Note: every value here is a machine-learned estimate of the named method's result; none was calculated or measured. Some random noise has been added.

Surrogate r2SCAN | the interface between Bi(0001) and zircon-type YVO4(100) containing a sheet density of 4.5e14 B atoms per cm² (remark: not checked against measurements) | relaxed separation energy per unit area | about 0.0 J/m²
Turning to the interface between Mo(110) and NbB(111) (CrB structure) containing an amount of Si equivalent to 0.73 ML (remark: this method has passed no lab check, and failed one on pairs that react), the surrogate r2SCAN+rVV10 impurity-modified work of separation amounts to about 3.8 J/m².
The table lists the surrogate r2SCAN relaxed work of separation (cost per unit area of detaching the film, with the impurity on the more favourable face) for the NiAl(110)/Y-ended aluminium diboride-type YB2(0001) interface with 12.8 S atoms per square nanometre (remark: not checked against measurements) as 0.77 J/m².
The surrogate r2SCAN value of the interfacial work of separation (both surfaces relaxed, impurity retained by the one that binds it more strongly) for W(110) on S-ended 211 MAX-type Ti2SC(0001) with 4.5 Cl atoms per square nanometre where the two meet (remark: not checked against measurements) is about 0.1 J/m2.
